The numbers that follow are not calculations or measurements: all are machine-learned estimates of what the specified method would give. Some random noise has been added.

At the ML-estimated HSE06 level, the pair binding energy (neutral charge states, negative if unbound) for a pair of adjacent defects in Cu2O comprising Ba substituting for Cu and the P-on-O substitution is 0.76 eV.
If ML-estimated HSE06 is used for the first-neighbour pair formed by a single H atom replacing O and Al at an interstitial site in cuprite Cu2O (remark: all defects neutral), the resulting pairwise binding energy is 1.8 eV.
Question: For Zr substituting for Hf next to a single Cr interstitial in HfO2 (Pca21), what is the complex binding energy (sum of the two neutral formation energies minus that of the neutral pair) in ML-estimated HSE06? Answer: 0.7 eV.
With ML-estimated HSE06, the defect-defect binding energy for substitutional Ca on the C site adjacent to a single Ag atom replacing C in diamond (remark: all defects neutral) is about 2.5 eV.
According to ML-estimated HSE06, the pair binding energy for a defect pair in zinc-blende AlAs with an interstitial Cr atom next to the H_As substitutional defect (remark: all defects neutral) equals 2.2 eV.
For C occupying one B site immediately neighbouring Br occupying one As site in BAs, we find the ML-estimated HSE06 binding energy (separated minus paired, all defects neutral) to be about 1.1 eV.
ML-estimated HSE06 predicts the neutral-pair binding energy for the Al-on-Ga substitution and one Ni atom in an interstitial position in adjacent positions in the GaSb lattice to be 0.70 eV.
